Y₅Sb₃S₃O₉ [C2/m, No. 12]; ML-r2SCAN+rVV10; κL (avg., isotopically pure, 300 K, r2SCAN-BTE): 2.96 W/mK
amorphous lanthanum yttrium aluminum hafnium oxynitride (La₀.₃Y₀.₃Al₀.₂₄Hf₀.₁₆O₀.₈₉₁N₀.₄₅₉); ML-r²SCAN (remark: a learned potential made the glass); static relative permittivity: 20.4